Estimates, from a fitted model

# ML-estimated bandgap [eV]; ML-estimated hardness [GPa]; ML-estimated total thermal conductivity [W/(m K)]
In1.9Ag0.06S2.94 = 2.13 2.3 1.96
Zn0.99Al0.01S = 3.68 2.0 16.3
Ta0.15Nb1.85O5 = 3.43 7.6 2.19
La2 O6 Sn1 Zn1 = 4.19 7.5 3.22
Cs1 Se4 Sm1 Sn1 = 1.97 1.7 0.69
Cd4 P3 = 0.65 2.3 2.28
C6 Cl8 Na3 Te2 = 2.78 1.0 1.09
Mn0.05Sb0.77Ga0.95Te0.23 = 0.76 3.4 4.45
Ga5 Mg4 Rb1 Se12 = 2.62 2.7 1.40
Cu3 Nd1 Se3 = 1.09 2.1 0.92
K1 Ni1 O3 = 1.12 3.1 4.75
Al2 Co2 Pb1 S1 Se6 = 1.26 2.6 1.11
Se2 Si1 Tl1 = 1.81 1.0 1.00
TiO(BrO3)2 = 3.56 3.0 1.77
NaAlGe3Se8 = 2.43 2.8 0.71
Ca0.2Sr1.8NiWO6 = 3.15 8 2.71